# Surrogate-model predictions for possibly hypothetical materials

We ran ML-r²SCAN with hybrid band edges on a-Ge$_{0.7}$Dy$_{0.3}$O$_{1.85}$ deposited on Si (remark: a learned potential made the glass; this method failed a lab check; 4f levels left out) and found that its electron barrier is 0.72 eV.